Estimated by a model fitted to DFT

{"formula": "body-centered cubic W(110)/Fe2P-type Pd2Si(0001)", "xc": "surrogate r²SCAN+rVV10", "interface separation energy [J/m²]": 4.11}
{"formula": "ThO2(111) with a Pd(111) overlayer", "xc": "surrogate r²SCAN+rVV10", "remark": "this method failed a lab check: a work of adhesion's change between two substrates", "work of interfacial separation per unit area [J/m²]": 1.31}
{"formula": "hexagonal MgTe(11-20)/tetragonal SrMoO4(001)", "xc": "surrogate r²SCAN+rVV10", "interface separation energy [J/m²]": 0.7}
{"formula": "trigonal Te(10-10)/orthorhombic CaSO4(100)", "xc": "surrogate r²SCAN+rVV10", "interface separation energy [J/m²]": 0.22}
{"formula": "Ti-terminated CaTiO3(010) with a Cu(001) overlayer", "xc": "surrogate r²SCAN+rVV10", "remark": "this method failed a lab check: a work of adhesion's change between two substrates", "work of interfacial separation per unit area [J/m²]": 1.18}
{"formula": "Cmcm FeAl6(001) on P63/mmc CuS(0001)", "xc": "surrogate r²SCAN+rVV10", "interface separation energy [J/m²]": 2.4}
{"formula": "Pnma IrSi(101) on Fd-3m LiZn(110)", "xc": "surrogate r²SCAN+rVV10", "interface separation energy [J/m²]": 2.62}
{"formula": "Pm-3m TmAu(100) on R-3 BaSnF6(01-12)", "xc": "surrogate r²SCAN+rVV10", "remark": "this method failed a lab check: work of separation", "interface separation energy [J/m²]": 3.21}
{"formula": "Pm-3m BaZrO3(100) on Pnnm RuAs2(101)", "xc": "surrogate r²SCAN+rVV10", "interface separation energy [J/m²]": 1.43}
{"formula": "V-terminated SrVO3(001) with a Rh(001) overlayer", "xc": "surrogate r²SCAN+rVV10", "remark": "this method has passed no lab check, and failed one on pairs that react", "work of interfacial separation per unit area [J/m²]": 2.16}
{"formula": "cubic MgAu(100)/orthorhombic V6Si5(110)", "xc": "surrogate r²SCAN+rVV10", "interface separation energy [J/m²]": 2.47}
{"formula": "P63/mmc Re(10-11) on R-3 ZnPdF6(0001)", "xc": "surrogate r²SCAN+rVV10", "remark": "this method failed a lab check: work of separation", "interface separation energy [J/m²]": 4.11}